Estimates, from a fitted model

For each compound: ML-estimated Poisson's ratio; ML-estimated shear modulus [GPa]; ML-estimated Debye temperature Θ_D [kelvin]; ML-estimated total thermal conductivity [W/(cm K)]; ML-estimated volume modulus [GPa]
N(CuSe)2: 0.34 18.2 220 0.065 55
Co₀.₁Cu₀.₉: 0.33 52 344 1.18 140
N₃O₂: 0.30 4.77 202 0.0312 8
YMgSi4: 0.24 48.1 459 0.151 79
Sm₂BaGa₂O₇: 0.27 74 451 0.0261 140
OC0.75K2.25N7H2: 0.32 8.4 274 0.0138 19
Cs₂In₂O₅: 0.32 24.1 225 0.0189 59
CrGa₂: 0.27 45.8 330 0.121 90